Properties predicted by machine learning for known or invented materials.

| Crystal | Symmetry | Case | Method | Remark | Result |
|---|---|---|---|---|---|
| In0.75Al0.25P0.5Sb0.5/In0.625Al0.375As0.75Sb0.25 heterostructure, pseudomorphic on InAs(001) | - | - | ML-HSE06+SOC | this method failed a lab check | valence-band edge of the first layer above that of the second layer 0.06 eV |
| Pd3Si/HfO2 interface | - | - | ML-r²SCAN | a learned potential made the glass; this method failed a lab check | gate electrode EWF 4.46 eV |
| C6H12Cl4Pb2O2Sn | P-1 | - | ML-r2SCAN+rVV10 | - | effective mass of electrons 1.68 mₑ |
| DyMg4Zr2Ta | P312 | (0001) face | ML-r²SCAN | - | specific surface energy 1.05 J/m^2 |
| Pd(001) bonded to GaN(11−20) | - | - | ML-r2SCAN+rVV10 with HSE06 band edges | - | electron barrier height 1.63 eV |
| Cd4SeSO2 | Pna21 | - | ML-DD-r2SCANH with spin-orbit coupling | - | predicted E_gap 1.65 eV |
| Ba6Sr8Bi3O22 | P3m1 | - | ML-r2SCAN, from the Fermi surface | - | directionally averaged Drude plasma energy 0.43 eV |
| AlP/Al0.4375Ga0.5625As0.5625P0.4375 heterostructure, pseudomorphic on Al0.75Ga0.25As(001) | - | - | ML-HSE06+SOC | this method failed a lab check | valence-band edge of the first layer above that of the second layer -0.52 eV |
| V3B2/InAs(110) | - | - | ML-r²SCAN | - | interfacial energy σ 1.54 J/m^2 |
| N dissolved in Co at 500 K | - | - | ML-r²SCAN | - | grain-boundary segregation free energy ΔG_seg -0.66 eV |
| In0.6875Al0.3125P/Si0.09375Ge0.90625 on Ge(001) | - | - | ML-HSE06+SOC | this method failed a lab check | conduction-band edge of the second layer above that of the first layer -0.26 eV |
| Ce3Ca2N6 | I4/mmm | - | ML-r²SCAN | - | predicted E_gap 0.00 eV |